Estimates for ideal, clean interfaces

Calculations on P63/mmc Pt2Si3(10-10) on Pm-3m YbIn(100) with ML-estimated r2SCAN+rVV10 yield a work of separation per unit area of 2.52 J/m2.